Within ML-hybrid DFT (HSE06), the (100) surface of Ca6Se5 (Cmcm) (from the bulk band edges) is found to have an ionization energy of 3.29 eV. Within ML-hybrid DFT (HSE06), the (113) surface plane of Hg7Cd8BeMg4Te20 (Cm) (from the bulk band edges) is found to have an ionization energy of 5.60 eV. The (110) surface plane of AlVO4 (aluminium orthovanadate) (C222_1) (from the bulk band edges) was studied in ML-hybrid DFT (HSE06), where its ionization energy equals 9.57 eV. The (001) surface of CsY3Ag2Te3O3 (C2/m) (from the bulk band edges) was studied in ML-r2SCAN+rVV10, where its ionization energy equals 2.27 eV.